Machine-learning estimates, not calculations

Li-terminated LiAlO₂ (101) covered by Au (111) by ML-estimated r2SCAN+rVV10 (remark: this method failed a lab check: a work of adhesion's change between two substrates) -> work of separation 0.5 J/m²
HfW₂ (110) (Fd3̄m) on a Sb₂S₃ (100) (Pnma) substrate by ML-estimated r2SCAN+rVV10 (remark: this method failed a lab check: work of separation) -> work of separation 3.6 J/m²
P63/mmc Sr(10-11) on Fm-3m Ag(111) by ML-estimated r2SCAN+rVV10 -> work of separation 1.6 J/m²
YCuO₂ (112̄2) (P6₃/mmc) on a PbS (100) (Fm3̄m) substrate by ML-estimated r2SCAN+rVV10 -> work of separation 0.8 J/m²
Nb₃B₂ (100) (P4/mbm) on a Ti₄O₅ (100) (I4/m) substrate by ML-estimated r2SCAN+rVV10 -> work of separation 3.1 J/m²
Pnma CaH2(001) on P-3m1 Pd3P2S8(0001) by ML-estimated r2SCAN+rVV10 -> work of separation 0.2 J/m²
Im-3m Cs(111) on F-43m AlSb(111)A by ML-estimated r2SCAN+rVV10 (remark: this method failed a lab check: work of separation) -> work of separation 0.7 J/m²
C (0001) (P6₃/mmc) on a Ti₃O (101̄0) (P3̄1c) substrate by ML-estimated r2SCAN+rVV10 -> work of separation 1.3 J/m²
Ni(111) on B-ended ZrB2(0001) (aluminium diboride structure) by ML-estimated r2SCAN+rVV10 (remark: this method has passed no lab check, and failed one on pairs that react) -> work of separation 5.4 J/m²
SrAg₅ (101̄0) (P6/mmm) on a MoP (101̄1) (P6̄m2) substrate by ML-estimated r2SCAN+rVV10 -> work of separation 2.1 J/m²
NiAs (101̄0) (P6₃/mmc) on a Cr₂AlC (101̄0) (P6₃/mmc) substrate by ML-estimated r2SCAN+rVV10 -> work of separation 1.6 J/m²
Si-terminated RuSi (111) covered by Pd (111) by ML-estimated r2SCAN+rVV10 (remark: this method has passed no lab check, and failed one on pairs that react) -> work of separation 4.3 J/m²
PtSb (101̄0) (P6₃/mmc) on a Ba₂Nb₅O₉ (001) (P4/mmm) substrate by ML-estimated r2SCAN+rVV10 -> work of separation 1.2 J/m²
Ru₇B₃ (101̄0) (P6₃mc) on a CaHBr (001) (P4/nmm) substrate by ML-estimated r2SCAN+rVV10 (remark: this method failed a lab check: work of separation) -> work of separation 0.5 J/m²
ZrN (100) (Fm3̄m) on a Ba₂OTe (001) (P4/nmm) substrate by ML-estimated r2SCAN+rVV10 (remark: this method failed a lab check: work of separation) -> work of separation 0.6 J/m²
Hf (101̄0) (P6₃/mmc) on a BaBr₂ (101) (Pnma) substrate by ML-estimated r2SCAN+rVV10 (remark: this method failed a lab check: work of separation) -> work of separation 1 J/m²
NbSi₂ (101̄1) (P6₂22) on a Ti₂AlN (0001) (P6₃/mmc) substrate by ML-estimated r2SCAN+rVV10 -> work of separation 4.6 J/m²
I4/mcm Hf2Si(211) on Im-3m Na(110) by ML-estimated r2SCAN+rVV10 -> work of separation 1.2 J/m²
RbI (110) (Fm3̄m) on a RbDyO₂ (101̄4) (R3̄m) substrate by ML-estimated r2SCAN+rVV10 -> work of separation 0.3 J/m²
ZrRh₃ (110) (Pm3̄m) on a LaCuO₃ (112̄0) (R3̄c) substrate by ML-estimated r2SCAN+rVV10 -> work of separation 3.9 J/m²
Co₂Si (100) (Pnma) on a Hf₂N₂S (011̄1) (P3̄m1) substrate by ML-estimated r2SCAN+rVV10 (remark: this method failed a lab check: work of separation) -> work of separation 2.5 J/m²
ZrRu (100) (Pm3̄m) on a Sc₅Si₃ (101̄0) (P6₃/mcm) substrate by ML-estimated r2SCAN+rVV10 -> work of separation 4.7 J/m²
TaSi₂ (101̄1) covered by TiAl (101) by ML-estimated r2SCAN+rVV10 (remark: this method has passed no lab check, and failed one on pairs that react) -> work of separation 3.4 J/m²
Ba₃SnO (100) (Pm3̄m) on a FeAl₃Si₂ (001) (Pbcn) substrate by ML-estimated r2SCAN+rVV10 -> work of separation 1.9 J/m²
Pnma CoB(210) on I4/mmm SnF4(001) by ML-estimated r2SCAN+rVV10 (remark: this method failed a lab check: work of separation) -> work of separation 0.6 J/m²
Cd (101̄0) (P6₃/mmc) on an InGaN₂ (100) (Pmc2₁) [wurtzite (11-20)] substrate by ML-estimated r2SCAN+rVV10 (remark: this method failed a lab check: work of separation) -> work of separation 1.6 J/m²
NdScO₃ (001) (Pnma) on a LaLuO₃ (100) (Pnma) substrate by ML-estimated r2SCAN+rVV10 -> work of separation 2.8 J/m²
AlF₃ (112̄0) covered by CuPd (110) by ML-estimated r2SCAN+rVV10 (remark: this method failed a lab check: a work of adhesion's change between two substrates) -> work of separation 0.3 J/m²
WC (101̄0) (P6̄m2) on a CsAgO (110) (I4/m) substrate by ML-estimated r2SCAN+rVV10 (remark: this method failed a lab check: work of separation) -> work of separation 0.7 J/m²
NaTmS₂ (101̄4) (R3̄m) on a NaCl (100) (Fm3̄m) substrate by ML-estimated r2SCAN+rVV10 -> work of separation 0.7 J/m²
NbB₂ (0001) (P6/mmm) on a LaRh (111) (Cmcm) substrate by ML-estimated r2SCAN+rVV10 -> work of separation 3.4 J/m²
Mo₂N (100) (I4₁/amd) on a NbN (101̄2) (P6̄m2) substrate by ML-estimated r2SCAN+rVV10 -> work of separation 3.7 J/m²